Surrogate-model predictions for real and hypothetical materials (not calculations)

## YIr2 on SiGe(001)
ML-r2SCAN results
interface energy: 0.05 J/m²

## Al0.75Ga0.25N/Mg0.125Zn0.875O on GaN(0001)
ML-HSE06 + SOC results
remark: this method failed a lab check
electron barrier from the first layer into the second: -1.14 eV

## Ba2ZnRhO6 (barium zinc rhodium oxide) (Fm-3m), (110) surface
ML-r2SCAN results
ionization potential: 5.63 eV

## amorphous Hf51Si49 oxide
ML-r2SCAN results
remark: a learned potential made the glass
static dielectric constant: 9.5